Sr2AlSbTe5 in Cmc21 / ML-r2SCAN+rVV10 / splitting of the top two valence bands: 0.247 eV
tetragonal Ni<sub>4</sub>Zr<sub>3</sub>Sb<sub>2</sub>P<sub>2</sub> in I-42m, no. 121 / ML-r²SCAN / splitting of the top two valence bands: 0.011 eV
monoclinic HgGeAs2O8 in C2/m / ML-r²SCAN / splitting of the top two valence bands: 0.282 eV
CaGaO2I in Cmcm / ML-r²SCAN / splitting of the top two valence bands: 0.032 eV
CsAgHf2S5 in Cmcm / ML-r²SCAN / splitting of the top two valence bands: 0.181 eV
rhombohedral TaHTeS in R3m, no. 160 / ML-r2SCAN+rVV10 / splitting of the top two valence bands: 0.371 eV
monoclinic N<sub>2</sub>H<sub>8</sub>O<sub>5</sub> in P2<sub>1</sub>/c, no. 14 / ML-r2SCAN+rVV10 / splitting of the top two valence bands: 0.000 eV
triclinic CdMn<sub>15</sub>Sr<sub>8</sub>Sb<sub>16</sub> in P-1, no. 2 / ML-r2SCAN+rVV10 / splitting of the top two valence bands: 0.017 eV
monoclinic BiCaBSe<sub>4</sub> in P2<sub>1</sub>/m, no. 11 / ML-r2SCAN+rVV10 / splitting of the top two valence bands: 0.344 eV
Ga2Ni(CN)4 in P21/c / ML-r²SCAN / splitting of the top two valence bands: 0.003 eV
Na4BaF6 in R-3c / ML-r²SCAN / splitting of the top two valence bands: 0.000 eV
orthorhombic CuYMnTeSe<sub>2</sub> in Cmcm, no. 63 / ML-r2SCAN+rVV10 / splitting of the top two valence bands: 0.133 eV
triclinic SnCuAsSe<sub>3</sub> in P-1, no. 2 / ML-r2SCAN+rVV10 / splitting of the top two valence bands: 0.268 eV
tetragonal AcSrF<sub>5</sub> in P4/mmm, no. 123 / ML-r²SCAN / splitting of the top two valence bands: 0.015 eV
monoclinic Nb<sub>3</sub>Tl<sub>2</sub>Cl<sub>9</sub> in C2/m, no. 12 / ML-r2SCAN+rVV10 / splitting of the top two valence bands: 0.854 eV
tetragonal Mg<sub>2</sub>NaCsSb<sub>2</sub> in P4mm, no. 99 / ML-r2SCAN+rVV10 / splitting of the top two valence bands: 0.000 eV
TlBeGdBr6 in P312 / ML-r2SCAN+rVV10 / splitting of the top two valence bands: 0.610 eV
tetragonal CaRb<sub>4</sub>Fr<sub>3</sub>H<sub>2</sub>F<sub>7</sub> in P4/mmm, no. 123 / ML-r²SCAN / splitting of the top two valence bands: 1.292 eV
triclinic Sn<sub>5</sub>H<sub>5</sub>AuClSbO in P-1, no. 2 / ML-r2SCAN+rVV10 / splitting of the top two valence bands: 0.293 eV
monoclinic SnTl<sub>3</sub>Cs<sub>3</sub>O<sub>8</sub> in C2, no. 5 / ML-r²SCAN / splitting of the top two valence bands: 0.021 eV
tetragonal Au<sub>2</sub>La<sub>4</sub>O<sub>9</sub> in P-42<sub>1</sub>c, no. 114 / ML-r²SCAN / splitting of the top two valence bands: 0.003 eV
rhombohedral Ag<sub>4</sub>H<sub>3</sub>Cl in R-3m, no. 166 / ML-r²SCAN / splitting of the top two valence bands: 0.069 eV
AgTl(CrO4)2 in C2/m / ML-r²SCAN / splitting of the top two valence bands: 0.227 eV
Rb3NaTl2As2O12 in I-42m / ML-r2SCAN+rVV10 / splitting of the top two valence bands: 0.002 eV